Calculated results with some random noise added

[approximate HSE06 hybrid DFT] α-Al2O3, Cl_O-V_O (remark: the host may rearrange around Cl_O–v_O(-2); a lower state of Cl_O–v_O(-2) may be missing; the host may rearrange around Cl_O(-1)): binding energy (positive if they attract) (Cl_O(-1) + v_O(-1) → Cl_O–v_O(-2)) = 1.96 eV
[approximate HSE06 hybrid DFT] 4H-SiC, C_i-O_i: binding energy (positive if they attract) (C_i(-1) + O_i(0) → C_i–O_i(-1)) = 2.48 eV
[approximate HSE06 hybrid DFT] m-HfO2, Y_Hf-V_O: binding energy (positive if they attract) (Y_Hf(-1) + v_O(0) → Y_Hf–v_O(-1)) = -0.1 eV
[approximate HSE06 hybrid DFT] β-Ga2O3 (C2/m), Fe_Ga-S_O: binding energy (positive if they attract) (Fe_Ga(0) + S_O(+2) → Fe_Ga–S_O(+2)) = 0.01 eV
[approximate HSE06 hybrid DFT] 2H-WS2, N_S-N_S: binding energy (positive if they attract) (between neutral defects) = 0.02 eV
[approximate HSE06 hybrid DFT] 2H-MoS2, Cl_S-H_i: binding energy (positive if they attract) (Fermi level at the valence band's top) = -0.46 eV
[approximate HSE06 hybrid DFT] ZnGaInO4 (P2/m), N_O-Sn_In, compositionally ordered alloy: binding energy (positive if they attract) (between neutral defects) = 1.51 eV
[approximate HSE06 hybrid DFT] zinc-blende GaAs (F-43m), As_Ga-O_As: binding energy (positive if they attract) (As_Ga(0) + O_As(+1) → As_Ga–O_As(+1)) = 2.23 eV